Estimates for ideal, clean interfaces

ML-estimated r²SCAN+rVV10 run on InBi(001) (P4/nmm) on a WSi2(001) (I4/mmm) substrate finished: W_sep = 1 J/m²
ML-estimated r²SCAN+rVV10 run on Cmc21 BaZnF4(010) on Pm-3m ScF3(110) finished: W_sep = 0.8 J/m²
ML-estimated r²SCAN+rVV10 run on Er(10-10) (P63/mmc) on a LiGa(111) (Fd-3m) substrate finished: W_sep = 1.8 J/m²
ML-estimated r²SCAN+rVV10 run on NiAs(10-10) (P63/mmc) on a RuSb2(110) (Pnnm) substrate (remark: this method failed a lab check: work of separation) finished: W_sep = 1.4 J/m²
ML-estimated r²SCAN+rVV10 run on Ce(111)/MoB2(10−14) (rhombohedral MoB2 structure) (remark: this method has passed no lab check, and failed one on pairs that react) finished: W_sep = 3.5 J/m²
ML-estimated r²SCAN+rVV10 run on Imm2 Cu2SnTe3(121) on I4/mcm W5Si3(101) finished: W_sep = 2.4 J/m²
ML-estimated r²SCAN+rVV10 run on Na2S(111) (Fm-3m) on an AlSb(111)A (F-43m) substrate finished: W_sep = 0.9 J/m²
ML-estimated r²SCAN+rVV10 run on Pt3Sn(111)/VC(110) (rock salt structure) (remark: this method has passed no lab check, and failed one on pairs that react) finished: W_sep = 3.7 J/m²